Estimates, from a fitted model

Columns: ML-estimated band gap E_g [electron volts]; ML-estimated formation energy [eV/atom]
samarium gadolinium copper sulfide Sm₀.₉₈Gd₀.₀₂Cu₃S₃: 1.7, -1.1
HfH5C5Cl3: 3.9, -0.42
NaCaH₆Rh: 3.2, -0.47
SrPdI₄O₁₂: 1.9, -0.76
rubidium tin nickel sulfide Rb₂Sn₂Ni₃S₈: 1.1, -0.75
cesium potassium cerium chloride Cs₂KCeCl₆ (space group Fm3̄m, No. 225): 3.6, -2.5
RuSi₀.₂Sn₀.₈ (space group P2₁3, No. 198): 0.06, -0.31
potassium tin chloride K₃Sn₂Cl₉: 2.6, -1.6